# Estimates from a network trained on simulations

When Ca$_{2}$Os$_{3}$B$_{6}$ [Fmm2, #42] is calculated with ML-r²SCAN, the stiffness coefficient c$_{66}$ is 84.5 GPa.